Estimated by a model fitted to DFT

Task: estimate the ML-predicted HSE06 result for a nearest-neighbor pair of Ga at a Si site and Be on the Si site in α-quartz SiO2.
Answer: binding energy with the Fermi level at the valence band's top 1.27 eV

Task: estimate the ML-estimated HSE06 result for Na in place of one Hf atom beside N in place of one O atom in monoclinic HfO2 (P21/c) (remark: shallow levels aren't counted).
Answer: transition level above valence band (+4/+3) 0.9 eV

Task: estimate the ML-estimated HSE06 result for Li on the Ga site beside a La atom occupying a Ga site in wurtzite GaN (remark: shallow levels aren't counted).
Answer: E(0/-1) − E_VBM 0.9 eV

Q: What does estimated HSE06 give for one Li atom in place of a host Zn atom as a nearest neighbour of the Nb-on-Zn substitution in wurtzite ZnO (P63mc)?
A: The binding energy (positive if they attract) (Fermi level at mid-gap) is 1.53 eV.

Task: estimate the surrogate HSE06 result for the nearest-neighbour pair of a single Sn atom replacing Si and one Au atom in place of a host Si atom in silicon (remark: shallow levels aren't counted).
Answer: transition level below conduction band (0/-1) 0.47 eV

Task: estimate the ML-estimated HSE06 result for a complex of substitutional Sr on the In site and substitutional La on the In site at nearest-neighbour separation in crystalline InGaZnO4, with Ga and Zn ordered in rows.
Answer: binding energy (positive if they attract) (La_In(0) + Sr_In(0) → La_In–Sr_In(0)) 0.16 eV